{"formula": "Si0.9Al0.1O1.95/SiGe gate stack", "xc": "ML-r2SCAN with hybrid band edges", "remark": "a learned potential made the glass; this method failed a lab check", "electron barrier [eV]": 3.57}
{"formula": "Al0.8Ba0.2O0.85N0.37/indium arsenide gate stack", "xc": "ML-r2SCAN with hybrid band edges", "remark": "a learned potential made the glass; this method failed a lab check", "electron barrier [eV]": 3.00}
{"formula": "Al0.7Tm0.3O1.5/indium phosphide gate stack", "xc": "ML-r2SCAN with hybrid band edges", "remark": "a learned potential made the glass; this method failed a lab check; 4f levels left out", "electron barrier [eV]": 2.78}
{"formula": "Ho0.6Hf0.4O1.7/4H-SiC gate stack", "xc": "ML-r2SCAN with hybrid band edges", "remark": "a learned potential made the glass; this method failed a lab check; 4f levels left out", "electron barrier [eV]": 0.33}
{"formula": "amorphous Ti0.9Ta0.1O2.05 on monolayer MoSe2", "xc": "ML-r2SCAN with hybrid band edges", "remark": "a learned potential made the glass; this method failed a lab check", "electron barrier [eV]": 0.04}
{"formula": "amorphous P2Si2O7 on InP", "xc": "ML-r2SCAN with hybrid band edges", "remark": "a learned potential made the glass; this method failed a lab check", "electron barrier [eV]": 4.73}
{"formula": "amorphous Zn0.8Ta0.2O1.3 on GaN", "xc": "ML-r2SCAN with hybrid band edges", "remark": "a learned potential made the glass; this method failed a lab check", "electron barrier [eV]": 0.28}
{"formula": "amorphous Mg0.6Al0.4O1.2 on InGaAs2", "xc": "ML-r2SCAN with hybrid band edges", "remark": "a learned potential made the glass; this method failed a lab check", "electron barrier [eV]": 2.60}
{"formula": "amorphous GaBO3 on InP", "xc": "ML-r2SCAN with hybrid band edges", "remark": "a learned potential made the glass; this method failed a lab check", "electron barrier [eV]": 2.18}
{"formula": "Hf0.6Zr0.4O1.71N0.19/gallium nitride gate stack", "xc": "ML-r2SCAN with hybrid band edges", "remark": "a learned potential made the glass; this method failed a lab check", "electron barrier [eV]": 1.31}
{"formula": "Sm0.9N0.1O1.6/ML molybdenum disulfide gate stack", "xc": "ML-r2SCAN with hybrid band edges", "remark": "a learned potential made the glass; this method failed a lab check; 4f levels left out", "electron barrier [eV]": 3.19}
{"formula": "Ti0.6Al0.4O1.8/AlGaAs2 gate stack", "xc": "ML-r2SCAN with hybrid band edges", "remark": "a learned potential made the glass; this method failed a lab check", "electron barrier [eV]": 0.19}